## ordered Mg0.5Cd0.5Te [P-4m2], Al replacing Mg (Al_{Mg}), Δμ at the growth limit of lowest defect ΔHf
ML-r2SCAN+rVV10 with HSE06 band edges results
remark: further charges may be stable
ΔHf (EF = E_VBM + Eg/2): -0.06 eV

## Rb2ZrSe3 [P2_1/m], Sr replacing Rb (Sr_{Rb}), Δμ at the growth limit of lowest defect ΔHf
ML-r2SCAN+rVV10 with HSE06 band edges results
remark: further charges may be stable
ΔHf (EF = E_VBM + Eg/2): -0.20 eV

## Hf2GeZrO8 [I-4], Se interstitial (Se_{i})
an ML model of the study of a defect (r2SCAN, against HSE06's band edges) results
remark: further charges may be stable
defect formation energy E_f (EF at midgap, most favorable chemical potentials): 6.96 eV

## ordered CdTe0.75Se0.25 [Pmm2], Y replacing Cd (Y_{Cd})
an ML model of the study of a defect (r2SCAN+rVV10, against HSE06's band edges, with one trapped carrier's self-interaction removed) results
remark: further charges may be stable
defect formation energy E_f (EF at midgap, most favorable chemical potentials): 0.90 eV

## SrBe2N2 [I4/mcm], B replacing N (B_{N}), Δμ at the growth limit of lowest defect ΔHf
ML-r2SCAN with HSE06 band edges results
remark: further charges may be stable
ΔHf (EF = E_VBM + Eg/2): 3.15 eV

## MgHgTe2 [Cm], interstitial Hg, in the growth that favours it most
ML-r2SCAN+rVV10 with HSE06 band edges results
remark: further charges may be stable
ΔHf (EF = E_VBM + Eg/2): 1.15 eV

## CaGeSe2 [C2/c], Mn replacing Ca (Mn_{Ca}), Δμ at the growth limit of lowest defect ΔHf
ML-r2SCAN with HSE06 band edges results
remark: further charges may be stable
ΔHf (EF = E_VBM + Eg/2): 0.03 eV

## Ba2WRe2O12 [P-1], Re self-interstitial (Re_{i}), Δμ at the growth limit of lowest defect ΔHf
ML-r2SCAN with HSE06 band edges results
remark: further charges may be stable
ΔHf (EF = E_VBM + Eg/2): 3.25 eV

## copper germanium sulphide [Cc], H interstitial (H_{i}), Δμ at the growth limit of lowest defect ΔHf
ML-r2SCAN with HSE06 band edges results
remark: further charges may be stable
ΔHf (EF = E_VBM + Eg/2): 1.68 eV

## Na2Li7Ta2AgO10 [P1], Li-site vacancy (V_{Li}), Δμ at the growth limit of lowest defect ΔHf
ML-r2SCAN with HSE06 band edges results
remark: further charges may be stable
ΔHf (EF = E_VBM + Eg/2): -0.24 eV

## iron tetraphosphide [C2/c], Be interstitial (Be_{i})
an ML model of the study of a defect (r2SCAN, against HSE06's band edges) results
remark: further charges may be stable
defect formation energy E_f (EF at midgap, most favorable chemical potentials): 2.57 eV

## B3GaAs4 [P-43m], Be replacing B (Be_{B}), Δμ at the growth limit of lowest defect ΔHf
ML-r2SCAN+rVV10 with HSE06 band edges results
remark: further charges may be stable
ΔHf (EF = E_VBM + Eg/2): -0.09 eV